Estimated by a model fitted to DFT

At the ML-predicted HSE06 level, the Be_{Sn}-C_{O} associate in cassiterite (tin dioxide) shows a pair binding energy for Be_{Sn}^2- + C_{O}^2+ → (Be_{Sn}–C_{O})^0 (positive means attraction) of 3.03 eV.
At the surrogate HSE06 level, Re on Hf's site next to W on Hf's site in monoclinic HfO2 in P21/c shows a pair binding energy for neutral defects (positive means attraction) of 0.13 eV.
According to ML-predicted HSE06, the Cl_{O}-Fe_{i} associate in zinc oxide (ZnO) has a pair binding energy for neutral defects (positive means attraction) of -0.14 eV.
According to ML-predicted HSE06, a complex of substitutional gallium on the silicon site and substitutional vanadium on the silicon site in 4H-silicon carbide has a pair binding energy for Ga_{Si}^- + vanadium_{Si}^0 → (Ga_{Si}–vanadium_{Si})^- (positive means attraction) of 0.13 eV.
At the surrogate HSE06 level, the Se_{O}-Ta_{Zr} associate in monoclinic zirconia shows a pair binding energy for neutral defects (positive means attraction) of 0.3 eV.
At the ML-predicted HSE06 level, the Y_{In}-v_{O} associate in bixbyite indium oxide shows a pair binding energy for Y_{In}^0 + v_{O}^2+ → (Y_{In}–v_{O})^2+ (positive means attraction) of -0.14 eV.
At the ML-estimated HSE06 level, the C_{Se}-Ge_{W} associate in 2H-tungsten diselenide shows a pair binding energy for C_{Se}^0 + Ge_{W}^0 → (C_{Se}–Ge_{W})^0 (positive means attraction) of 0.19 eV.
According to ML-predicted HSE06, the Cd_{Zr}-Ga_{Zr} associate in zircon (ZrSiO4) has a pair binding energy for p-type limit, EF = Ev (positive means attraction) of 0.41 eV.
According to ML-predicted HSE06, the v_{Mo}-K_{i} associate in molybdenite (molybdenum disulfide) in P63/mmc has a pair binding energy for v_{Mo}^- + K_{i}^+ → (v_{Mo}–K_{i})^0 (positive means attraction) of 0.96 eV.
According to ML-predicted HSE06, the F_{i}-N_{i} associate in tungstenite (tungsten disulfide) in P63/mmc has a pair binding energy for F_{i}^- + N_{i}^0 → (F_{i}–N_{i})^- (positive means attraction) of 0.39 eV.
At the surrogate HSE06 level, the P_{La}-Zr_{La} associate in A-type lanthanum oxide shows a pair binding energy for P_{La}^0 + Zr_{La}^+ → (P_{La}–Zr_{La})^+ (positive means attraction) of 0.54 eV.
At the surrogate HSE06 level, the Mg_{Al}-Sn_{Al} associate in corundum (alumina) shows a pair binding energy for Mg_{Al}^- + Sn_{Al}^+ → (Mg_{Al}–Sn_{Al})^0 (positive means attraction) of 0.57 eV.
According to estimated HSE06, the O_{N}-Zr_{Si} associate in β-silicon nitride in P63/m has a pair binding energy for O_{N}^+ + Zr_{Si}^0 → (O_{N}–Zr_{Si})^+ (positive means attraction) of 0.71 eV.
According to ML-predicted HSE06, the La_{Al}-S_{N} associate in aluminum nitride (AlN) has a pair binding energy for La_{Al}^+ + S_{N}^+ → (La_{Al}–S_{N})^2+ (positive means attraction) of -0.26 eV.
According to ML-estimated HSE06, vanadium (V, which isn't a vacancy) on Si's site next to interstitial Cr in diamond cubic Si in Fd-3m has a pair binding energy for vanadium_{Si}^0 + Cr_{i}^+ → (vanadium_{Si}–Cr_{i})^+ (positive means attraction) of 0.79 eV.
At the ML-HSE06 level, the As_{Si}-Ni_{i} associate in zinc-blende SiGe (atomically ordered alloy) shows a pair binding energy for As_{Si}^+ + Ni_{i}^0 + e⁻ → (As_{Si}–Ni_{i})^0 (positive means attraction) of 0.08 eV.
At the ML-predicted HSE06 level, the W_{Al}-W_{Al} associate in rhombohedral lanthanum aluminate shows a pair binding energy for W_{Al}^2+ + W_{Al}^3+ → (W_{Al}–W_{Al})^5+ (positive means attraction) of -0.72 eV.
At the surrogate HSE06 level, the Cu_{Hf}-C_{i} associate in HZO (HfZrO4) in Pc (atomically ordered alloy) shows a pair binding energy for neutral defects (positive means attraction) of 6.52 eV.
At the surrogate HSE06 level, the B_{Ti}-Sn_{Ti} associate in rutile titanium dioxide in P42/mnm shows a pair binding energy for neutral defects (positive means attraction) of 0.09 eV.
According to ML-estimated HSE06, the P_{Ga}-H_{i} associate in gallium arsenide (GaAs) has a pair binding energy for EF = Ev + Eg/2 (positive means attraction) of 1.25 eV.
At the ML-predicted HSE06 level, the Be_{B}-Nb_{B} associate in hexagonal boron nitride shows a pair binding energy for Be_{B}^- + Nb_{B}^+ → (Be_{B}–Nb_{B})^0 (positive means attraction) of 1.33 eV.
At the ML-HSE06 level, the Sc_{Be}-N_{i} associate in wurtzite beryllium oxide shows a pair binding energy for Sc_{Be}^+ + N_{i}^0 → (Sc_{Be}–N_{i})^+ (positive means attraction) of 0.51 eV.
According to ML-predicted HSE06, the Zn_{Ge}-v_{O} associate in rutile germanium dioxide has a pair binding energy for Zn_{Ge}^0 + v_{O}^2+ → (Zn_{Ge}–v_{O})^2+ (positive means attraction) of 1.08 eV.
According to ML-predicted HSE06, Mn on Ga's site next to Ti on In's site in InGaZnO4 in P2/m (an ordered alloy) has a pair binding energy for n-type limit, EF = Ec (positive means attraction) of 0.1 eV.